Approximate values: calculated results with some random noise added.

System: substitutional S on the N site at the AlN/GaN(0001) interface (impurity sheet density 2.85×10¹⁴ cm⁻²); functional: approximate DFT-r2SCAN; energy change on moving the dopant from the main interface site to the N site in the sixth atomic layer on the GaN side: 0.0 eV.
The table lists the approximate DFT-r2SCAN binding energy E$_{b}$ (isolated defects minus complex) for ($\mathrm{La_{Hf}}$–$\mathrm{Ti_{Hf}}$)′ from $\mathrm{La_{Hf}}$′ + $\mathrm{Ti_{Hf}}^{×}$ for the lanthanum-titanium pair ($\mathrm{La_{Hf}}$–$\mathrm{Ti_{Hf}}$) in hafnon (HfSiO$_{4}$) as about 0.00 eV.
Within approximate DFT-r2SCAN, the E$_{seg}$ (from bulk Si) for substitutional Al on Ge or Si sites at the Si$_{0.5}$Ge$_{0.5}$/Si(111) interface (impurity sheet density 0.65×10¹⁴ cm⁻²) (remark: the alloy is an ordered stand-in) comes to -0.27 eV.
Applied to Y(10-10)/phosphorene monolayer (remark: the sheet didn't stay whole), approximate r2SCAN+rVV10 gives the ideal work of separation (unrelaxed) as about 3.90 J/m².
In approximate r2SCAN (VASP, relaxed, cutoff ev: 420, datasets: semicore), the electron injection barrier shift associated with a-Ti$_{0.50}$Si$_{0.50}$/Si contact sample #6 with Si-site As in the film (site #11, neighbors 5 × Ti, 2 × Si) is -0.09 eV.
Approximate PBE0 binding energy E$_{b}$ (isolated defects minus complex) for ($\mathrm{Ga_{Zr}}$–$\mathrm{Si_{Zr}}$)′′′ from $\mathrm{Ga_{Zr}}$′ + $\mathrm{Si_{Zr}}$′′ for the gallium-silicon pair ($\mathrm{Ga_{Zr}}$–$\mathrm{Si_{Zr}}$) in monoclinic ZrO$_{2}$ (remark: some electrons of Ga_Zr–Si_Zr(-3) may be the host's own; the host may rearrange around Ga_Zr–Si_Zr(-3); some electrons of Si_Zr(-2) may be the host's own): about 0.34 eV.
Estimated binding energy E$_{b}$ (isolated defects minus complex) for ($\mathrm{La_{Hf}}$–$\mathrm{W_{Hf}}$)′′′′ from $\mathrm{La_{Hf}}$′ + $\mathrm{W_{Hf}}$′′′ for La on Hf's site next to W on Hf's site in HfZrO4 (Pc, an ordered alloy) (remark: some electrons of La_Hf–W_Hf(-4) may be the host's own; some electrons of W_Hf(-3) may be the host's own) (approximate PBE0): 0.01 eV.
Next is an orthorhombic CsO(011)/cubic RuSi(110) heterostructure, where approximate r2SCAN+rVV10 with HSE06 band edges puts the valence band offset ΔE$_{v}$ (positive if lower in the substrate) at -0.32 eV.
Checked the approximate r2SCAN+rVV10 with HSE06 band edges valence band offset ΔE$_{v}$ (positive if lower in the substrate) for a rhombohedral B(10-11)/hexagonal CdSe(10-10) heterostructure and got 1.34 eV.
This section concerns the hydrogen-oxygen pair ($\mathrm{H_{i}}$–$\mathrm{O_{i}}$) in monoclinic HfO$_{2}$ (P2$_{1}$/c, No. 14), whose transition level ε(1+/1-) measured from the VBM in approximate DFT-r2SCAN is 1.05 eV.
[approximate DFT-HSE06] The migration barrier for 3D diffusion for magnesium interstitial migration in bixbyite Y$_{2}$O$_{3}$ (Ia-3, No. 206, q=+2) is 1.32 eV.
Going by approximate DFT-HSE06, the migration barrier along [0 0 1] for As migration by the interstitial mechanism in ZrSiO4 (I41/amd, zircon-type, charge +3) should be about 1.41 eV.
For Al for Ge in plane 5 (site 3, with 3 Ge and 1 Si as neighbours) at a contact of amorphous Ti0.50(Si,Ge)0.50 on Si0.5Ge0.5, sample 9, we find the approximate r2SCAN (VASP, relaxed, force limit: 0.01) segregation energy relative to the bulk to be -0.27 eV.
The lowest site segregation energy ΔE$_{seg}$ that approximate DFT-r2SCAN assigns to vanadium solute in Ru at 800 K is about 0.41 eV.
If approximate DFT-r2SCAN is used for substitutional Sb on Ge or Si sites at the Si$_{0.75}$Ge$_{0.25}$/Si(110) interface (impurity sheet density 0.6×10¹⁴ cm⁻²) (remark: the alloy is an ordered stand-in), the resulting segregation energy E$_{seg}$ from the Si$_{0.75}$Ge$_{0.25}$ interior is about 0.01 eV.
For an oxygen divacancy ($\mathrm{v_{O}}$–$\mathrm{v_{O}}$) in Si$_{2}$N$_{2}$O (Cmc2$_{1}$, No. 36) (remark: v_O–v_O(+4) may not be converged), the metastable transition level ε(4+/3+) measured from the VBM at the approximate DFT-HSE06 level of theory is about 0.93 eV.
Result for the beryllium-vacancy pair ($\mathrm{Be_{B}}$–$\mathrm{v_{As}}$) in cubic BAs (remark: Be_B–v_As(-1) can rearrange into a lower defect; Be_B–v_As can rearrange into a lower defect), approximate DFT-r2SCAN level, transition level ε(0/1-) measured from the VBM: 0.70 eV.
